compound & functional & interface dipole potential step ΔV [eV] \\
\hline
NiB(110) (Cmcm)/LaCuO2(01-12) (R-3m) junction & ML-r²SCAN+rVV10 & 1.33 \\
AlSb(111)B (F-43m)/MgO(100) (Fm-3m) junction, lattice match 2 & ML-r²SCAN+rVV10 & 2.26 \\
Pd2B(101) (Pnnm)/CdP2(110) (Pna2_1) junction & ML-r²SCAN+rVV10 & 0.97 \\
P63/mmc Re(0001) on Pm-3m CsPbF3(100) & ML-r²SCAN+rVV10 & 1.57 \\
ThN(111) (Fm-3m)/Zn2SnO4(100) (Imma) [spinel (110)] junction, lattice match 2 & ML-r²SCAN+rVV10 & -0.82 \\
SrF2(110) (Fm-3m)/OsSi(110) (P2_13) junction & ML-r²SCAN+rVV10 & -2.40 \\
PdGe(101) (Pnma)/Ba4Sb2O(110) (I4/mmm) junction & ML-r²SCAN+rVV10 & 2.94 \\
MnO2(110) (P4_2/mnm)/Bi2Te2Se(0001) (R-3m) junction & ML-r²SCAN+rVV10 & 1.57 \\